# Values estimated by a neural network for known or invented materials (not simulated directly)

At the ML-r2SCAN level, CaLaCu2Ga2 (space group P-3m1) shows an imaginary part of the interband dielectric function at 2 eV of 10.1.
At the ML-r2SCAN level, Y5PtAg4 (space group P4/mmm) shows an imaginary part of the interband dielectric function at 2 eV of 5.68.
According to ML-r2SCAN, FeBa5 (space group Pmmm) has an imaginary part of the interband dielectric function at 2 eV of 10.8.
At the ML-r2SCAN level, Ta2Ti3Si12B6Mo4 (space group Cm) shows an imaginary part of the interband dielectric function at 2 eV of 20.4.
At the ML-r2SCAN level, ZrV2As (space group Cmcm) shows an imaginary part of the interband dielectric function at 2 eV of 22.3.
According to ML-r2SCAN, Ni7Rh2Pd (space group P-1) has an imaginary part of the interband dielectric function at 2 eV of 25.1.
According to ML-r2SCAN, LaNi9In2 (space group P21/c) has an imaginary part of the interband dielectric function at 2 eV of 19.6.
According to ML-r2SCAN, SrY2Th3Zn2Ge3Pt7 (space group Amm2) has an imaginary part of the interband dielectric function at 2 eV of 16.6.
According to ML-r2SCAN+rVV10, La8Hf2Sb6Te5S (space group I4/mmm) has an imaginary part of the interband dielectric function at 2 eV of 8.1.
According to ML-r2SCAN+rVV10, half-Heusler ErPtBi has an imaginary part of the interband dielectric function at 2 eV of 19.1.
At the ML-r2SCAN level, Sr6Ho3Ru3C4O8 (space group R3) shows an imaginary part of the interband dielectric function at 2 eV of 3.67.
According to ML-r2SCAN, Ga3Pt2Zn4 (space group C2/m) has an imaginary part of the interband dielectric function at 2 eV of 19.4.
According to ML-r2SCAN, Hf4Zn3Ni2 (space group Cm) has an imaginary part of the interband dielectric function at 2 eV of 19.6.
At the ML-r2SCAN level, Ca2Zr4Mn3Au3 (space group Fmmm) shows an imaginary part of the interband dielectric function at 2 eV of 17.9.
At the ML-r2SCAN+rVV10 level, RhPd2 (space group P63mc) shows an imaginary part of the interband dielectric function at 2 eV of 21.9.
At the ML-r2SCAN level, Zr4Au3In (space group P4/mmm) shows an imaginary part of the interband dielectric function at 2 eV of 11.1.
According to ML-r2SCAN, Sm2Tc3Si4 (space group P-1) has an imaginary part of the interband dielectric function at 2 eV of 18.7.
At the ML-r2SCAN level, Al3Ni2Pd (space group P4/mmm) shows an imaginary part of the interband dielectric function at 2 eV of 6.02.
According to ML-r2SCAN, Ni5AgSnPt9 (space group P4mm) has an imaginary part of the interband dielectric function at 2 eV of 22.3.
At the ML-r2SCAN level, HfNb3Mo10IrPt (space group Pmmm) shows an imaginary part of the interband dielectric function at 2 eV of 32.6.
At the ML-r2SCAN level, Re4STcC2 (space group P-6m2) shows an imaginary part of the interband dielectric function at 2 eV of 21.9.
According to ML-r2SCAN, ZnPt2GeO6 (space group Cmmm) has an imaginary part of the interband dielectric function at 2 eV of 2.86.
According to ML-r2SCAN, Zn6PtAl5 (space group Cmmm) has an imaginary part of the interband dielectric function at 2 eV of 25.9.
According to ML-r2SCAN, Ir4Zn5Ga (space group C2/m) has an imaginary part of the interband dielectric function at 2 eV of 19.2.
According to ML-r2SCAN, Ba4Ag3Sn (space group I4/mmm) has an imaginary part of the interband dielectric function at 2 eV of 9.2.
According to ML-r2SCAN, La2Ru3 (space group Cmce) has an imaginary part of the interband dielectric function at 2 eV of 30.3.
According to ML-r2SCAN, Ir3NiSi2 (space group Pmc21) has an imaginary part of the interband dielectric function at 2 eV of 21.2.
According to ML-r2SCAN, Y2CoGe6 (space group Amm2) has an imaginary part of the interband dielectric function at 2 eV of 20.7.
According to ML-r2SCAN, In3Ga12Si4Se (space group C2/m) has an imaginary part of the interband dielectric function at 2 eV of 35.1.
According to ML-r2SCAN, HfTaMo14 (space group Cmmm) has an imaginary part of the interband dielectric function at 2 eV of 28.7.
According to ML-r2SCAN, La3Hf2TiN6 (space group C2/m) has an imaginary part of the interband dielectric function at 2 eV of 2.71.
At the ML-r2SCAN level, Ca2Mg3Sc4GaFe (space group P4/mmm) shows an imaginary part of the interband dielectric function at 2 eV of 13.5.